These calculated values have been blurred a little, so none is exact

| formula | symmetry | case | method | result |
|---|---|---|---|---|
| 3C-SiC | - | complex of an oxygen atom occupying a carbon lattice site and an oxygen atom occupying a carbon lattice site | approximate DFT-HSE06 | pair binding energy for E_F at midgap (> 0 is attractive) -0.84 eV |
| HfO2 | Pca2_1, #29 | complex of the oxygen vacancy and a fluorine atom occupying an oxygen lattice site | approximate DFT-HSE06 | pair binding energy for (F_O-V_O)^3+ from F_O^+ + V_O^2+ (> 0 is attractive) -0.06 eV |
| α-Al2O3 | R-3c, #167 | complex of a nitrogen atom occupying an oxygen lattice site and a gallium atom occupying an aluminum lattice site | approximate DFT-HSE06 | pair binding energy for (Ga_Al-N_O)^2+ from Ga_Al^0 + N_O^2+ (> 0 is attractive) 0.11 eV |
| diamond cubic Si | Fd-3m | B on Si's site next to interstitial Cr | approximate DFT-HSE06 | pair binding energy for (B_Si-Cr_i)^0 from B_Si^- + Cr_i^+ (> 0 is attractive) 0.68 eV |